Estimated by a model fitted to DFT

[ML-HSE06] 4H-SiC, Na on Si's site next to a vacancy of C: binding energy (positive if they attract) (between neutral defects) = 5.67 eV
[surrogate HSE06] monoclinic HfO2, single H interstitial and the Fe_i defect side by side: defect-pair binding energy for Fe_i(-1) + H_i(-1) → Fe_i–H_i(-2) = 0.15 eV
[ML-predicted HSE06] crystalline InGaZnO4, with Ga and Zn ordered in rows, one O atom in an interstitial position adjacent to the Hf_Ga substitutional defect: pair binding energy (Hf_Ga(+1) + O_i(0) → Hf_Ga–O_i(+1)) = 0.31 eV
[estimated HSE06] wurtzite ZnO, Be_Zn-Mn_i pair: energy lowering upon pairing, Be_Zn(0) + Mn_i(+2) → Be_Zn–Mn_i(+2) = 0.8 eV
[ML-predicted HSE06] silicon, In_Si-Cl_i pair: complex binding energy, In_Si(-1) + Cl_i(+1) → In_Si–Cl_i(0) = 0.73 eV
[ML-predicted HSE06] zinc-blende InP, Sc_In-F_i complex: binding energy (positive if they attract) (Sc_In(0) + F_i(+1) → Sc_In–F_i(+1)) = 0.38 eV
[ML-estimated HSE06] wurtzite AlN (space group P63mc), substitutional Zr on the Al sublattice beside Sn in place of one Al atom: complex binding energy, Sn_Al(-1) + Zr_Al(0) → Sn_Al–Zr_Al(-1) = 1.15 eV
[ML-estimated HSE06] GaSb-I, complex of Ga substituting for Sb and substitutional Ti on the Ga sublattice: binding energy evaluated at the conduction band's bottom = 0.76 eV
[surrogate HSE06] beta-Ga2O3 (space group C2/m), one Be atom in place of a host Ga atom next to K at a site normally held by Ga: binding energy (positive if they attract) (Be_Ga(-1) + K_Ga(-1) → Be_Ga–K_Ga(-2)) = 0.68 eV
[ML-estimated HSE06] bixbyite In2O3, interstitial Fe and Cr at an interstitial site side by side: defect-pair binding energy for Cr_i(0) + Fe_i(+1) → Cr_i–Fe_i(+1) = 0.57 eV
[surrogate HSE06] B1 MgO, Zn substituting for Mg as a nearest neighbour of substitutional Al on the Mg site: binding energy of the complex formed via Al_Mg(+1) + Zn_Mg(-1) + e⁻ → Al_Mg–Zn_Mg(-1) = 0.65 eV
[surrogate HSE06] zinc-blende ZnSe, Ga on Zn's site next to a vacancy of Zn: binding energy at E_F = the valence band's top = 0.26 eV
[ML-estimated HSE06] wurtzite GaN (space group P63mc), Mo substituting for Ga directly beside Be at an interstitial site: neutral complex dissociation energy = 1.09 eV
[estimated HSE06] cubic BN, complex of Zr on the B sublattice and the Mg-on-B substitution at nearest-neighbour separation: binding energy (positive if they attract) (Fermi level at the conduction band's bottom) = 0.06 eV
[ML-HSE06] diamond-cubic Ge, Te_Ge substitution next to a N_i interstitial: binding energy with pair and constituents neutral = 1.29 eV
[surrogate HSE06] monoclinic ZrO2, Nb-on-Zr substitution immediately neighbouring P occupying one Zr site: binding energy for all-neutral constituents = 0.4 eV